In place of calculations or measurements, all entries below give a machine-learned model's estimate of what the named method would yield. Some random noise has been added.

This section concerns Ca occupying one Hf site and P substituting for O in adjacent positions in the HfO2 (P21/c) lattice, whose association energy (energy released on pairing, with all species neutral) in ML-estimated HSE06 is 2.8 eV.
Method: ML-estimated r2SCAN; property: bulk-to-interface transfer energy (dopant energy at the best interface site minus that in the semiconductor); structure: the Cl_i defect at the interface that Ge(001) forms with LaPb3 (remark: an idealized interface); value: -4.4 eV.
Question: For interstitial Mo at the plane of contact between TaN and Si(111) (remark: an idealized interface), what is the minimum segregation energy (interface minus semiconductor interior, at the most favourable site) in ML-estimated r2SCAN? Answer: -0.7 eV.
Method: ML-estimated HSE06; property: incremental binding energy (separate cluster and interstitial minus the combined complex, all neutral); structure: the complex formed when an interstitial Hf atom joins the dopant-decorated vacancy Zn3V in silicon; value: 2.24 eV.
Using ML-estimated r2SCAN, we find that the minimum segregation energy (interface minus semiconductor interior, at the most favourable site) for an interstitial Nb atom at the interface of Rh on SiGe(001) (remark: an idealized interface) is about -2.94 eV.
Turning to the Cl interstitial directly beside Zn on a host lattice site in C, the ML-estimated HSE06 association energy (energy released on pairing, with all species neutral) amounts to 3.08 eV.
